Estimates, from a fitted model

Each compound, then its ML-estimated band gap [eV]
K3AuSe3, 1.81
Mg0.95Mn0.05Cl2, 6.23
Pd0.9Ni0.1S, 0.69
NiGeO [Pbca], 1.25
Rb2PPd3S6, 1.86
Gd3AgSnS7, 2.28
MnH4C4O10 [C2/c], 4.03
Na2CdGe1.3Si0.7Se6, 2.45